Surrogate-model predictions

P63/mmc Mo2GaC(0001) on P63/mmc Ti3Al(0001) by ML-r2SCAN+rVV10 => work of separation 4.9 J/m²
Al-terminated Ta2AlC(0001) (211 MAX structure) covered by Pb(111) by ML-r2SCAN+rVV10 (remark: this method has passed no lab check, and failed one on pairs that react) => work of separation 1.6 J/m²
cubic BaMoO3(100) on a tetragonal BaTiO3(100) substrate by ML-r2SCAN+rVV10 (remark: this method failed a lab check: work of separation) => work of separation 3 J/m²
body-centered cubic Ta(100) on a face-centered cubic Al(111) substrate by ML-r2SCAN+rVV10 => work of separation 3.9 J/m²
Ag(111) on ZrSi(210) (FeB structure) by ML-r2SCAN+rVV10 (remark: this method has passed no lab check, and failed one on pairs that react) => work of separation 2.1 J/m²
P63/mmc Nb2AlC(0001) on Fm-3m ScAs(100) by ML-r2SCAN+rVV10 => work of separation 3.2 J/m²
tetragonal AlGaAs2(112) [zincblende (110)] on an orthorhombic CaSnO3(001) substrate by ML-r2SCAN+rVV10 => work of separation 1.6 J/m²
rhombohedral RbLaSe2(0001) on a wurtzite-stannite Cu2HgSiSe4(010) substrate by ML-r2SCAN+rVV10 => work of separation 0.2 J/m²